# Neural-network predictions for real and hypothetical materials (not first-principles results)

1. Rb3CsTh2O6 (C2/c): ML-r2SCAN meta-GGA mean electron mass 0.55 m_e
2. NaH2TeI (Pmma): ML-r2SCAN+rVV10 mean electron mass 0.50 m_e
3. KBaPO4 (Pnma): ML-r2SCAN meta-GGA mean electron mass 0.50 m_e
4. Pb2SI2 (Cmcm): ML-r2SCAN+rVV10 mean electron mass 0.36 m_e
5. Cu2ThO4 (P42/nnm): ML-r2SCAN+U mean electron mass 2.25 m_e
6. CsSn2(AsO4)3 (R-3c): ML-r2SCAN meta-GGA mean electron mass 0.35 m_e
7. Rb2GaBiSe4 (I-4): ML-HSE06 with spin-orbit coupling where it matters, over all directions mean electron mass 0.67 m_e
8. Ga5As4P (P21): ML-r2SCAN+rVV10 mean electron mass 0.101 m_e
9. Cs3KAu2H6 (P-3m1): ML-r2SCAN+rVV10 mean electron mass 0.62 m_e
10. Li3Ac2LaS6 (C2/m): ML-r2SCAN+rVV10 mean electron mass 0.64 m_e
11. Ra3Y3Si7N12 (P1): ML-r2SCAN+rVV10 mean electron mass 1.24 m_e
12. C30H26F8Ag4O2 (P-1): ML-r2SCAN+rVV10 mean electron mass 3.9 m_e
13. C12H28N12O2 (P-1): ML-r2SCAN+rVV10 mean electron mass 5.5 m_e
14. MnV4Cu3O15 (I4/mmm): ML-r2SCAN+U mean electron mass 6.3 m_e
15. K2Au2SnS4 (C2/m): ML-r2SCAN meta-GGA mean electron mass 0.45 m_e
16. Sr2CaMn6O9 (Immm): ML-r2SCAN+U mean electron mass 0.42 m_e
17. BaNa2Te2 (P-1): ML-r2SCAN+rVV10 mean electron mass 0.54 m_e
18. Na2RuCl4F2 (I4/mmm): ML-r2SCAN+rVV10 mean electron mass 22.4 m_e
19. Zr3H2SeBr7Cl7 (Cmmm): ML-r2SCAN+rVV10 mean electron mass 5.2 m_e
20. Sb2OI3 (Cm): ML-r2SCAN+rVV10 mean electron mass 0.43 m_e
21. C6H10FGeO4 (P-1): ML-r2SCAN+rVV10 mean electron mass 4.6 m_e
22. BaReBr6 (R-3): ML-r2SCAN+rVV10 mean electron mass 3.6 m_e
23. Na2In2SiSe6 (Cc): ML-r2SCAN meta-GGA mean electron mass 0.31 m_e
24. C11H8IN3O2 (P-1): ML-r2SCAN+rVV10 mean electron mass 6.6 m_e